Estimates only: a machine-learned model predicted what each named method would give, and no value below is a calculation or measurement. Some random noise has been added.

Within ML-predicted r2SCAN, the segregation energy (minimum dopant energy over interface sites minus its energy within the semiconductor) for the zirconium interstitial located at the Si(100)/alpha-FeSi2 boundary (remark: an idealized interface) comes to -2.5 eV.
For Ta(110) deposited over titanium at a dose of 9.2e14 cm^-2 on Mn5Si3-type Ti5Si3(10-10) (remark: not checked against measurements), the work of separation (relaxed, with the impurity staying on whichever surface gives the lower energy) at the ML-predicted r2SCAN level of theory is 3.50 J m⁻².
The value we adopt for the ML-predicted HSE06 binding energy Eb for neutral pair from neutral constituents (positive means attraction) of the Ge-Ru pair (Ge_Ga–Ru_i) in GaSb is about 0.5 eV.
The ML-predicted HSE06 prediction for the binding energy (positive if they attract) (between neutral defects) of B replacing Ge complexed with the S interstitial (B_{Ge}–S_{i}) in zinc-blende SiGe (alloy with ordered site occupancy) is 1.0 eV.
According to ML-predicted HSE06, the binding energy (positive if they attract) (between neutral defects) for a complex of an interstitial N atom and an interstitial Ta atom (N_i–Ta_i) in zinc-blende SiC equals 2.68 eV.
Q: What is the ML-predicted r2SCAN interfacial segregation energy (energy at the preferred interface site, taking the semiconductor interior as zero) for tin on a host lattice site sitting between the Au (fcc) film and the SiGe(100) surface (remark: an idealized interface)? A: -0.4 eV.
Question: For Li on Hf's site next to interstitial Ti in HfO2 (Pca21), what is the association energy (neutral defects, energy cost of separating the pair) in ML-predicted HSE06? Answer: about 9.10 eV.
Method: ML-predicted HSE06; property: complex binding energy (neutral defects, positive = bound); structure: Ca on Ge's site next to Na on Ge's site in zinc-blende SiGe (F-43m, an ordered alloy); value: 2.61 eV.
Here the film-substrate work of separation (including relaxation, with the impurity remaining on the surface where it is more stable) for the interface between TiAl(101) and HfO2(210) (polar orthorhombic hafnia type) containing magnesium at a coverage of 1/2 ML (remark: this method failed a lab check: a work of adhesion's change between two substrates) is given by ML-predicted r2SCAN+rVV10 as 1.6 J m⁻².
The ML-predicted HSE06 number for the binding energy (positive if they attract) (between neutral defects) of the Ag-Zr pair (Ag<sub>i</sub>–Zr<sub>Si</sub>) in zinc-blende Si<sub>0.5</sub>Ge<sub>0.5</sub> (ordered alloy structure) is 1.8 eV.
In ML-predicted HSE06, the interstitial detachment energy (cost of moving the added interstitial far from the cluster, all species neutral) associated with interstitial iron attached to a vacant site bordered by four S in substitutional positions in silicon-I is 1.0 eV.
The E_bind for neutral defects (energy released on pairing) obtained with ML-predicted HSE06 for the (Sn(Ge) + Zr(Si)) complex in zinc-blende Si0.5Ge0.5 (ordered alloy) is about 1.1 eV.
We report the ML-predicted HSE06 pairing energy (positive means attraction) for neutral pair from neutral constituents for the F_P–Cr_i center in InP as 2.09 eV.
Method: ML-predicted r2SCAN; property: interfacial segregation energy; structure: silver at an interstitial site at the boundary between Si(111) and a film of Sb (remark: an idealized interface); value: about -2.09 eV.
In ML-predicted r2SCAN, the best-site segregation energy associated with interstitial chlorine at the junction of SiO1.22N0.52 and Si(100) (remark: an idealized interface; a learned potential made the glass) is about -4.60 eV.
Method: ML-predicted HSE06; property: binding energy (positive if they attract) (between neutral defects); structure: a Co$_{\mathrm{i}}$-Cr$_{\mathrm{i}}$ pair in zincblende Si$_{0.5}$Ge$_{0.5}$ (an ordered alloy); value: about 1.2 eV.
[ML-predicted HSE06] The binding energy (neutral pair from neutral constituents, energy cost of separating the pair) for the vacancy-Mg pair (V_Si–Mg_Hf) in zircon-type hafnium silicate is 2.5 eV.
We report the ML-predicted r2SCAN relaxed work of separation (impurity left on the energetically preferred surface) for the Cu(001)/SiC(11-20) (4H type) interface after the addition of 3.7e14 oxygen atoms per square centimetre (remark: not checked against measurements) as 2.4 J m⁻².
